compound  space group  case  method  remark  VBM depth below vacuum [eV]
CdGaH₅  C2/c  (110) slab  ML-DFT (r2SCAN)  -  6.7
beryllium sulfide (BeS)  F4̄3m  (110) slab  ML-DFT (r2SCAN)  -  6.7
ZrGe4O10  P-1  (1-10) surface  ML-DFT (r2SCAN)  -  7.9
SmGeTe2AsSe2  C2  (100) surface  ML-r2SCAN+rVV10  4f levels left out  5.3
BiLaNi  F4̄3m  (111) slab  ML-DFT (r2SCAN)  -  3.6
Be₂CdSe₄Zn  I4̄2m  (102) slab  ML-DFT (r2SCAN)  -  6.1
Sr3SnO  R-3m  (10-14) surface  ML-DFT (r2SCAN)  -  2.0
SrLaBiTe  P21/c  (011) surface  ML-DFT (r2SCAN)  -  3.8
LuSn2Br5  I4/mcm  (001) surface  ML-r2SCAN+rVV10  -  6.0
CrFeO₉Te₃  C2/m  (403̄) slab  ML-DFT (r2SCAN)  -  4.1
Li₈Na₂O₅  I4/mmm  (001) slab  ML-DFT (r2SCAN)  -  3.0
copper metaphosphate (CuP₂O₆)  P2/c  (111̄) slab  ML-r2SCAN+U+rVV10  -  8.2
Au₄Gd₃O₁₅Ti₂  P1̄  (001) slab  ML-r2SCAN+rVV10  -  6.4
La2Al3H3N6  P42/mnm  (100) surface  ML-DFT (r2SCAN)  -  3.7
Ge₂N₄Ti  P3̄m1  (0001) slab  ML-r2SCAN+rVV10  -  6.6
GeLi₂N₂  P3̄m1  (0001) slab  ML-DFT (r2SCAN)  -  2.7
Ba3CdSe4  Cmmm  (201) surface  ML-DFT (r2SCAN)  -  4.5
AgF₆NaPt  P3̄1c  (0001) slab  ML-DFT (r2SCAN)  -  6.7
As₄BeHgSi₂  I4̄  (120) slab  ML-DFT (r2SCAN)  -  5.3
AgCuHgSiTe₄  Pc  (010) slab  ML-r2SCAN+rVV10  -  5.0
TlAlGeS3  P21/m  (10-1) surface  ML-r2SCAN+rVV10  -  4.4
MgBe3S4  R3m  (11-20) surface  ML-DFT (r2SCAN)  -  6.1
BaHfO₇Si₂  C2  (201) slab  ML-DFT (r2SCAN)  -  6.1
GeHo₂I₂  R3̄m  (0001) slab  ML-r2SCAN+rVV10  4f levels left out  4.7
Ba₆NbTaTe₈  P4̄m2  (110) slab  ML-r2SCAN+rVV10  -  3.3
Al₄Nb₈O₂₄SiTi₃  I4mm  (001) slab  ML-DFT (r2SCAN)  -  4.5
BaMgI4  P21/c  (101) surface  ML-DFT (r2SCAN)  -  6.6
S₆Sb₂Sr₂  P2₁/c  (100) slab  ML-DFT (r2SCAN)  -  5.2
B₆O₁₁Sr₂  P2₁/c  (101̄) slab  ML-DFT (r2SCAN)  -  6.2
F₈HfSr₂  I4̄2m  (110) slab  ML-DFT (r2SCAN)  -  8.5
CuH₃Na  P1̄  (110) slab  ML-r2SCAN+rVV10  -  4.4
GdLi₂NbO₆  P2₁/c  (101) slab  ML-DFT (r2SCAN)  -  5.8